* Zr2Cu4As2Rh7 (C2/m): ML-r²SCAN+rVV10 longitudinal acoustic velocity 5.40 km/s
* TiMoSe3 (P21/m): ML-DFT (r2SCAN) longitudinal acoustic velocity 4.54 km/s
* AlCa₂Ir₂Sc (Ibam): ML-DFT (r2SCAN) longitudinal acoustic velocity 4.01 km/s
* CuZnZr₂ (P4/mmm): ML-DFT (r2SCAN) longitudinal acoustic velocity 4.67 km/s
* Ti3CoN2 (P-4m2): ML-DFT (r2SCAN) longitudinal acoustic velocity 8.36 km/s
* CIrMgNi₂ (P4/mmm): ML-DFT (r2SCAN) longitudinal acoustic velocity 5.59 km/s
* C₁₆H₁₂N₂O₂ (P1̄): ML-r²SCAN+rVV10 longitudinal acoustic velocity 4.14 km/s
* HfRe₆Si₄Sn (R3̄m): ML-DFT (r2SCAN) longitudinal acoustic velocity 5.13 km/s
* Hf₄O₁₂Pd₃Sr (Im3̄): ML-DFT (r2SCAN) longitudinal acoustic velocity 6.18 km/s
* As₄PS₃Y₈ (R3̄m): ML-DFT (r2SCAN) longitudinal acoustic velocity 5.75 km/s
* CaLaNi6Pt2B2 (P6/mmm): ML-DFT (r2SCAN) longitudinal acoustic velocity 5.14 km/s
* AlO₆Te₂ (P321): ML-DFT (r2SCAN) longitudinal acoustic velocity 5.34 km/s
* HfRh₂Ta (P4/mmm): ML-DFT (r2SCAN) longitudinal acoustic velocity 4.75 km/s
* RbMg(CO3)F (P-62m): ML-DFT (r2SCAN) longitudinal acoustic velocity 5.67 km/s
* YSrPd6 (P-6m2): ML-DFT (r2SCAN) longitudinal acoustic velocity 4.17 km/s
* AlGa₄Ni₅ (P4/mmm): ML-DFT (r2SCAN) longitudinal acoustic velocity 5.50 km/s